Bi24V2Te41 (P222, #16); ML-r2SCAN; electronic dielectric constant 20.8
SiSb4Se8 (F-43m, #216); ML-r2SCAN; electronic dielectric permittivity εel (r2SCAN meta-GGA) 11.5
Sn2NbVB4O6N4 (P312); ML-r2SCAN and HSE06; electronic dielectric constant 4.73
BaAgSn2P5O18 (P21, #4); ML-r2SCAN; electronic dielectric constant 2.74
Ag5(BiF4)F4 (I-4); ML-HSE06; electronic dielectric constant 3.33
CaCr(SeO4)2 (I-4m2, #119); ML-HSE06; electronic dielectric constant 3.13
Dy4O4(BO3)Cl (P21/c, #14); ML-r2SCAN; electronic dielectric constant 3.73
K2NaLi3Pu2Cl12 (P21/m, #11); ML-r2SCAN; electronic dielectric permittivity εel (r2SCAN meta-GGA) 2.85
ordered CdSe0.75S0.25 (P-43m, #215); ML-HSE06; electronic dielectric constant 5.86
Ba3Li6Si3TeSe2S9 (P-1); ML-r2SCAN and r2SCAN+rVV10; electronic dielectric constant 4.53
Cs2Mg6Sn2Ge3P12Pb5 (P21/c, #14); ML-r2SCAN; electronic dielectric constant 9.8
TiGeVO6 (Pna21, #33); ML-HSE06; electronic dielectric constant 5.44
Na3UGaOsO7 (C2/m, #12); ML-r2SCAN; electronic dielectric constant 5.15
ordered MgSe0.5S0.5 (Pmma, #51); ML-HSE06; electronic dielectric constant 4.33
LaHfCu2Bi3Te9 (Cmm2, #35); ML-r2SCAN; electronic dielectric constant 16.5
LaGdO3 (lanthanum gadolinium oxide) (P21/m, #11); ML-HSE06; electronic dielectric constant 3.62